# Properties predicted by machine learning for possibly hypothetical materials

With ML-r2SCAN with HSE06's shift, we obtain for a-Zr-Pb-O (cation ratio Zr:Pb = 68:32) (remark: a learned potential made the glass; this method failed a lab check) an estimated Tauc gap energy E_T of 3.61 eV. With ML-r2SCAN with HSE06's shift, we obtain for a-B-Si-O (cation ratio B:Si = 72:28) (remark: a learned potential made the glass; this method failed a lab check) an estimated Tauc gap energy E_T of 8.08 eV. Calculations on a-(Ge0.6Zr0.4)O2 with ML-r2SCAN with HSE06's shift (remark: a learned potential made the glass; this method failed a lab check) yield an estimated Tauc gap energy E_T of 5.11 eV. With ML-r2SCAN with HSE06's shift, we obtain for a-Hf-Zr-Al-O (cation ratio Hf:Zr:Al = 57:22:21) (remark: a learned potential made the glass; this method failed a lab check) an estimated Tauc gap energy E_T of 5.39 eV. With ML-r2SCAN with HSE06's shift, we obtain for amorphous Ti53Si47 oxide (remark: a learned potential made the glass; this method failed a lab check) an estimated Tauc gap energy E_T of 4.46 eV. Calculations on a-(Zr0.55Si0.45)O2 with ML-r2SCAN with HSE06's shift (remark: a learned potential made the glass; this method failed a lab check) yield an estimated Tauc gap energy E_T of 5.48 eV. With ML-r2SCAN with HSE06's shift, we obtain for amorphous Si77S23 oxide (remark: a learned potential made the glass; this method failed a lab check) an estimated Tauc gap energy E_T of 7.63 eV. Calculations on amorphous Si83Ni17 oxynitride with 53% N with ML-r2SCAN with HSE06's shift (remark: a learned potential made the glass; this method failed a lab check) yield an estimated Tauc gap energy E_T of 4.02 eV. With ML-r2SCAN with HSE06's shift, we obtain for amorphous Ge10Se55S35 (remark: a learned potential made the glass; this method failed a lab check) an estimated Tauc gap energy E_T of 1.82 eV. Calculations on amorphous Ga13In6Se59Te22 with ML-r2SCAN with HSE06's shift (remark: a learned potential made the glass; this method failed a lab check) yield an estimated Tauc gap energy E_T of 0.94 eV. With ML-r2SCAN with HSE06's shift, we obtain for amorphous germanium-antimony-tellurium-selenium (46 at.% Ge, 28 at.% Sb, 18 at.% Te and 8 at.% Se) (remark: a learned potential made the glass; this method failed a lab check) an estimated Tauc gap energy E_T of 0.28 eV. With ML-r2SCAN with HSE06's shift, we obtain for amorphous gallium-antimony-selenium (35 at.% Ga, 13 at.% Sb and 52 at.% Se) (remark: a learned potential made the glass; this method failed a lab check) an estimated Tauc gap energy E_T of 1.33 eV. Calculations on a-(Ge0.52Te0.48)O2 with ML-r2SCAN with HSE06's shift (remark: a learned potential made the glass; this method failed a lab check) yield an estimated Tauc gap energy E_T of 3.94 eV. With ML-r2SCAN with HSE06's shift, we obtain for a-Si-Li-Y-O (cation ratio Si:Li:Y = 57:35:8) (remark: a learned potential made the glass; this method failed a lab check) an estimated Tauc gap energy E_T of 6.65 eV. With ML-r2SCAN with HSE06's shift, we obtain for a-Hf-Ta-Al-Sc-O (cation ratio Hf:Ta:Al:Sc = 38:31:27:4) (remark: a learned potential made the glass; this method failed a lab check) an estimated Tauc gap energy E_T of 4.97 eV. Calculations on amorphous magnesium-tin-selenium (43 at.% Mg, 30 at.% Sn and 27 at.% Se) with ML-r2SCAN with HSE06's shift (remark: a learned potential made the glass; this method failed a lab check) yield an estimated Tauc gap energy E_T of 1.29 eV. Calculations on a-(Te0.63Hf0.37)O2 with ML-r2SCAN with HSE06's shift (remark: a learned potential made the glass; this method failed a lab check) yield an estimated Tauc gap energy E_T of 3.78 eV. Calculations on amorphous As19Na18Ge6Se57 with ML-r2SCAN with HSE06's shift (remark: a learned potential made the glass; this method failed a lab check) yield an estimated Tauc gap energy E_T of 1.78 eV. Calculations on amorphous Ba-doped Al2O3 (9 cation % Ba) with ML-r2SCAN with HSE06's shift (remark: a learned potential made the glass; this method failed a lab check) yield an estimated Tauc gap energy E_T of 5.65 eV. With ML-r2SCAN with HSE06's shift, we obtain for a-Al24.7B17.9O44.2N13.2 (remark: a learned potential made the glass; this method failed a lab check) an estimated Tauc gap energy E_T of 5.47 eV. With ML-r2SCAN with HSE06's shift, we obtain for amorphous arsenic-tellurium-selenium (7 at.% As, 33 at.% Te and 60 at.% Se) (remark: a learned potential made the glass; this method failed a lab check) an estimated Tauc gap energy E_T of 0.87 eV. With ML-r2SCAN with HSE06's shift, we obtain for amorphous Hf64Y20Al16 oxide (remark: a learned potential made the glass; this method failed a lab check) an estimated Tauc gap energy E_T of 5.57 eV. Calculations on a-Hf-La-Ta-O (cation ratio Hf:La:Ta = 62:29:9) with ML-r2SCAN with HSE06's shift (remark: a learned potential made the glass; this method failed a lab check) yield an estimated Tauc gap energy E_T of 5.27 eV. With ML-r2SCAN with HSE06's shift, we obtain for amorphous Ta60Bi36Si4 oxide (remark: a learned potential made the glass; this method failed a lab check) an estimated Tauc gap energy E_T of 4.21 eV. Calculations on a-In-Bi-Sr-Hf-O (cation ratio In:Bi:Sr:Hf = 65:21:9:5) with ML-r2SCAN with HSE06's shift (remark: a learned potential made the glass; this method failed a lab check) yield an estimated Tauc gap energy E_T of 2.84 eV. Calculations on a-(Al0.64La0.36)2O3 with ML-r2SCAN with HSE06's shift (remark: a learned potential made the glass; this method failed a lab check) yield an estimated Tauc gap energy E_T of 5.91 eV. Calculations on amorphous S16Te84 with ML-r2SCAN with HSE06's shift (remark: a learned potential made the glass; this method failed a lab check) yield an estimated Tauc gap energy E_T of 0.51 eV. Calculations on a-La-Sn-Zn-O (cation ratio La:Sn:Zn = 39:33:28) with ML-r2SCAN with HSE06's shift (remark: a learned potential made the glass; this method failed a lab check) yield an estimated Tauc gap energy E_T of 3.38 eV. With ML-r2SCAN with HSE06's shift, we obtain for amorphous Al-doped SiO2 (13 cation % Al) (remark: a learned potential made the glass; this method failed a lab check) an estimated Tauc gap energy E_T of 7.31 eV. Calculations on a-(Si0.51Ge0.49)O2 with ML-r2SCAN with HSE06's shift (remark: a learned potential made the glass; this method failed a lab check) yield an estimated Tauc gap energy E_T of 5.65 eV. With ML-r2SCAN with HSE06's shift, we obtain for amorphous W51Cu49 oxide (remark: a learned potential made the glass; this method failed a lab check) an estimated Tauc gap energy E_T of 3.92 eV. With ML-r2SCAN with HSE06's shift, we obtain for a-Si-Al-P-O (cation ratio Si:Al:P = 73:18:9) (remark: a learned potential made the glass; this method failed a lab check) an estimated Tauc gap energy E_T of 7.22 eV.